Surrogate-model predictions

ReB$_{2}$(10−10) covered by V(110) was studied in ML-predicted r2SCAN+rVV10 (remark: this method has passed no lab check, and failed one on pairs that react), where its work of separation equals 6.39 J/m^2.
Fm-3m VH$_{2}$(110) with a P4/mbm Mo$_{3}$B$_{2}$(201) overlayer was studied in ML-predicted r2SCAN+rVV10, where its work of separation equals 3.71 J/m^2.